Task: estimate the ML-r²SCAN+rVV10 result for amorphous Al-doped SnO$_2$ (12 cation % Al) (remark: a learned potential made the glass).
Answer: volumetric mass density 6.30 g/cc

Q: What does ML-r²SCAN+rVV10 give for a-Si$_{30.3}$P$_{5.3}$O$_{45}$N$_{19.3}$ (remark: a learned potential made the glass)?
A: The volumetric mass density is 2.53 g/cc.

Q: What does ML-r²SCAN give for amorphous Ta25La75 (remark: a learned potential made the glass)?
A: The volumetric mass density is 7.82 g/cc.

Q: What does ML-r²SCAN+rVV10 give for a-(Zr$_{0.91}$Si$_{0.09}$)O$_2$ (remark: a learned potential made the glass)?
A: The volumetric mass density is 5.25 g/cc.

Task: estimate the ML-r²SCAN+rVV10 result for amorphous Zn49Sb44Se7 (remark: a learned potential made the glass).
Answer: volumetric mass density 5.96 g/cc

Q: What does ML-r²SCAN+rVV10 give for a-Ta-In-O (cation ratio Ta:In = 72:28) (remark: a learned potential made the glass)?
A: The volumetric mass density is 7.55 g/cc.

Task: estimate the ML-r²SCAN+rVV10 result for a-Si-Sr-Sc-O (cation ratio Si:Sr:Sc = 60:32:8) (remark: a learned potential made the glass).
Answer: volumetric mass density 3.24 g/cc

Q: What does ML-r²SCAN+rVV10 give for a-Ta-Ca-Si-Zn-O (cation ratio Ta:Ca:Si:Zn = 30:30:25:15) (remark: a learned potential made the glass)?
A: The volumetric mass density is 5.05 g/cc.

Task: estimate the ML-r²SCAN result for amorphous W56Al44 (remark: a learned potential made the glass).
Answer: volumetric mass density 12.15 g/cc

Task: estimate the ML-r²SCAN+rVV10 result for amorphous zinc-tellurium-selenium (15 at.% Zn, 64 at.% Te and 21 at.% Se) (remark: a learned potential made the glass).
Answer: volumetric mass density 5.42 g/cc

Task: estimate the ML-r²SCAN+rVV10 result for amorphous Si51Cr49 oxynitride with 50% N (remark: a learned potential made the glass).
Answer: volumetric mass density 3.72 g/cc

Q: What does ML-r²SCAN+rVV10 give for a-Si-Zr-W-O (cation ratio Si:Zr:W = 68:20:12) (remark: a learned potential made the glass)?
A: The volumetric mass density is 3.27 g/cc.